Neural-network predictions for known or invented materials (not simulated directly).

Compound; Symmetry; Method; Shear modulus of elasticity [GPa]
Ca₅ZnPPtN₂; No. 99; ML-r2SCAN; 41.1
ScCuZn; P-62m; ML-r2SCAN; 37.4
ZnCdSe₂; No. 31; ML-r2SCAN; 20.8
C₁₁H₁₀N₄; No. 189; ML-r2SCAN+rVV10; 5.2
RbGaGeAs₄; No. 62; ML-r2SCAN+rVV10; 20.0
Li3MgSi4; P41; ML-r2SCAN; 34.3
Nb₃In₂Ag₈Sb₃; No. 223; ML-r2SCAN; 30.6
Fe₆Co₃Ir₁₃; No. 12; ML-r2SCAN; 140
ZnIrAsO₆; No. 163; ML-r2SCAN; 65
La₂CuAlO₆; No. 14; ML-r2SCAN+rVV10; 93
TiMo₃Os₃WN₂; No. 187; ML-LDA; 201
Mn3K2F8; C2/m; ML-r2SCAN+U+rVV10; 13.9
Y₄Co₃In; No. 25; ML-r2SCAN; 26.3
ScRhPdBi; No. 216; ML-r2SCAN; 21.8
PrPt₂B₂C; No. 139; ML-r2SCAN; 87
GdAlP₂O₈; No. 164; ML-r2SCAN; 71